# Values estimated by a neural network for known or invented materials (not calculations)

We ran ML-r2SCAN+rVV10 on an orthorhombic thallium fluoroberyllate (100)/monoclinic tantalum oxynitride (100) stack (remark: this method failed a lab check) and found that its work per unit area to separate the interface into two free surfaces is 0.75 J m-2.
When a pyrochlore lanthanum zirconate (110)/hexagonal molybdenum disulfide (0001) stack is calculated with ML-r2SCAN+rVV10 (remark: this method failed a lab check), the work per unit area to separate the interface into two free surfaces is 0.31 J m-2.
We ran ML-r2SCAN+rVV10 on I4/mmm In(110) on Pnma Sb2S3(100) (remark: this method failed a lab check) and found that its work per unit area to separate the interface into two free surfaces is 0.39 J m-2.
When a c-BN(110)/orthorhombic calcium orthostannate (010) stack is calculated with ML-r2SCAN+rVV10 (remark: this method failed a lab check), the work per unit area to separate the interface into two free surfaces is 1.77 J m-2.
We ran ML-r2SCAN+rVV10 on a cubic yttrium dititanate (110)/monoclinic tantalum oxynitride (111) stack (remark: this method failed a lab check) and found that its work per unit area to separate the interface into two free surfaces is 1.49 J m-2.
When a fcc silver(100)/rhombohedral boron subphosphide (01-12) stack is calculated with ML-r2SCAN+rVV10 (remark: this method failed a lab check), the work per unit area to separate the interface into two free surfaces is 2.08 J m-2.
When a β-PbF2(110)/trigonal SrMg2Sb2(0001) stack is calculated with ML-r2SCAN+rVV10 (remark: this method failed a lab check), the work per unit area to separate the interface into two free surfaces is 1.04 J m-2.
We ran ML-r2SCAN+rVV10 on a hexagonal zinc oxide (10-10)/tetragonal strontium hydride bromide (001) stack (remark: this method failed a lab check) and found that its work per unit area to separate the interface into two free surfaces is 0.50 J m-2.
When P-3c1 Mg4Nb2O9(0001) on P3121 Se(10-10) is calculated with ML-r2SCAN+rVV10 (remark: this method failed a lab check), the work per unit area to separate the interface into two free surfaces is 0.45 J m-2.
We ran ML-r2SCAN+rVV10 on a cubic nickel monoaluminide (110)/tetragonal pentatungsten trisilicide (100) stack (remark: this method failed a lab check) and found that its work per unit area to separate the interface into two free surfaces is 2.82 J m-2.
When a trigonal dititanium oxide (01-11)/trigonal tantalum hemicarbide (0001) stack, fit 2 is calculated with ML-r2SCAN+rVV10 (remark: this method failed a lab check), the work per unit area to separate the interface into two free surfaces is 3.99 J m-2.
We ran ML-r2SCAN+rVV10 on a fcc aluminum(100)/rhombohedral magnesium titanate (0001) stack (remark: this method failed a lab check) and found that its work per unit area to separate the interface into two free surfaces is 0.72 J m-2.
When Pbam PbZrO3(001) on P63/mmc WSe2(0001) is calculated with ML-r2SCAN+rVV10 (remark: this method failed a lab check), the work per unit area to separate the interface into two free surfaces is 0.46 J m-2.
We ran ML-r2SCAN+rVV10 on I41/amd SrCu2O2(100) on Pnma CaSc2O4(100) (remark: this method failed a lab check) and found that its work per unit area to separate the interface into two free surfaces is 1.40 J m-2.
When an orthorhombic GeAsSe(001)/cubic YNiBi(110) stack, fit 2 is calculated with ML-r2SCAN+rVV10 (remark: this method failed a lab check), the work per unit area to separate the interface into two free surfaces is 0.98 J m-2.
When an orthorhombic diniobium carbide (100)/cubic aluminum arsenide (110) stack is calculated with ML-r2SCAN+rVV10 (remark: this method failed a lab check), the work per unit area to separate the interface into two free surfaces is 2.43 J m-2.